ML-DFT (r2SCAN) predicts that Sr3YAlO6 [R-3c] has a hole effective mass of 3.16 m_e.
ML-r²SCAN+rVV10 predicts that monoclinic C14H16N14Zn [C2/m, monoclinic] has a hole effective mass of 10.1 m_e.